## AlO<sub>2</sub> (P4<sub>2</sub>/nmc), at 300 kelvin
ML-r²SCAN results
lattice thermal conductivity in 100 nm grains: 25 W/(m K)

## Cu<sub>6</sub>Co<sub>2</sub>V (C2/m)
ML-r²SCAN results
magnetisation: 0.10 T

## IrLa<sub>4</sub>PS<sub>2</sub> (P2/m)
ML-r2SCAN+rVV10 results
states at the Fermi level: 0.7 per eV per atom

## Sn<sub>3</sub>RaSb<sub>2</sub>F<sub>2</sub> (R-3m)
ML-r2SCAN+rVV10 results
formation energy with spin-orbit coupling: -1.4 eV/atom

## Na2LaYS4 (P2/m)
ML-r2SCAN with spin–orbit coupling results
valence spin splitting coefficient α: 0.000 eV Å

## Pb(111) on S-ended Ti2SC(0001) (211 MAX structure)
ML-r2SCAN+rVV10 results
spacing: 2.7 Å

## Ru<sub>2</sub>CuCo<sub>4</sub>Fe<sub>12</sub>Sc (C2/m)
ML-r²SCAN results
largest atomic moment: 2.9 μB

## Ta<sub>2</sub>CrO<sub>6</sub> (C2/c)
ML-r2SCAN+U results
log moment slope with log volume: 0.2

## Ti<sub>2</sub>Mo<sub>2</sub>Sr<sub>2</sub>B (C2/m)
ML-r²SCAN results
elastic constant (C44): 27 GPa

## AlCu<sub>2</sub>IrSc<sub>4</sub> (R-3m), neutral iridium vacancy (V<sub>Ir</sub>), Ir-rich growth conditions
ML-r²SCAN results
change of net moment: 0.0 μB

## Zn<sub>2</sub>Ru<sub>2</sub>YB (P4/mmm)
ML-r²SCAN results
lowest plasmon: 15 eV

## Cs2AuCl (Cmcm)
ML-r2SCAN+rVV10 results
cohesive energy with spin-orbit coupling: 2.9 eV/atom

## CuPt<sub>14</sub>Co (P4/mmm)
ML-r²SCAN results
unscreened plasma energy of free electrons: 5.6 eV

## Ca3Ta2VO9 (P-3m1), at 300 K
ML-r2SCAN+U results
lattice thermal diffusivity: 1.4 mm²/s

## GaAu<sub>5</sub>K<sub>3</sub> (Imma)
ML-r²SCAN results
lowest plasma frequency: 2.2 eV

## SnNiHf (Pnma)
ML-r²SCAN results
formation energy with spin-orbit coupling: -0.4 eV/atom